Estimates, from a fitted model

Columns: ML-estimated electron affinity [electron volts]; ML-estimated formation enthalpy [eV atom⁻¹]; ML-estimated volume per atom [Å³ per atom]
RbSnCl₃: 2.70 -1.59 32
hexagonal Zn₁.₇Sn₀.₃N₂ (P6₃mc): 3.91 -0.08 11.7
WS₃: 4.54 -0.53 21
KAu: 2.02 -0.26 30
Ca₃AlAs₃: 2.45 -1.17 25
In₀.₃₁Ga₀.₆₉As: 4.38 -0.37 24
CH₆NSnF₃: 2.39 -0.97 10.1
Mn₀.₉₉Ba₀.₀₁O₂: 6.26 -1.83 9.8
GeH₅CI₃N₂: 3.87 -0.29 20
ZrBr₃.₁₃I₀.₁: 4.60 -1.60 32
BaTl₂GeS₄: 3.26 -0.98 27
YbS₃Ir: 4.85 -1.22 18.4
SnCI3N2F5: 4.01 -1.00 24
Dy₆SeS₂O₁₂: 2.23 -3.12 14.3
Hf₂CdSe₅: 4.51 -1.28 26
Br₃Tl: 5.28 -0.58 34